The following values are all machine-learning estimates of the named functional's results, rather than calculations or measurements. Some random noise has been added.

If you need the segregation energy (energy change on moving the dopant from inside the semiconductor to its most stable interface site) for an extra W atom between lattice sites sitting between the CoSi (FeSi type) film and the Si(111) surface (remark: an idealized interface), ML-predicted r2SCAN gives -2.1 eV.
The ML-predicted r2SCAN prediction for the interface segregation energy (lowest-energy interface site minus semiconductor bulk site) of the PdSi (MnP type)/Si(110) interface with Ga at a site normally held by Si (remark: an idealized interface) is about -1.2 eV.
Method: ML-predicted r2SCAN; property: segregation energy per atom (most stable interface position minus a position inside the semiconductor); structure: an extra C atom between lattice sites at the buried interface of Gd₃Si₅-covered SiGe(110) (remark: an idealized interface); value: about -3.3 eV.
The table lists the ML-predicted r2SCAN dopant segregation energy for Ga occupying one Ge site at an interface site in the RuO₂/Ge(100) stack (remark: an idealized interface) as -0.6 eV.
When the TiAl/Si(100) heterointerface hosting Be on a host lattice site (remark: an idealized interface) is treated with ML-predicted r2SCAN, the segregation energy is -1.99 eV.
Evaluating the best-site segregation energy for interstitial B where a-Y₂Zr₂O₇ meets Si₃Ge(001) (remark: an idealized interface; a learned potential made the glass) with ML-predicted r2SCAN gives -3.9 eV.
In the case of a-Sc₀.₉Si₀.₁O₁.₅₅ on Ge(100) with a single Mn interstitial at the interface (remark: an idealized interface; a learned potential made the glass), the energy of segregation (dopant at the optimal interface site minus dopant in the semiconductor) from ML-predicted r2SCAN is about -1.01 eV.
In ML-predicted r2SCAN, the bulk-to-interface segregation energy associated with Te at a site normally held by Si where TiB₂ meets Si(111) (remark: an idealized interface) is about -2.0 eV.
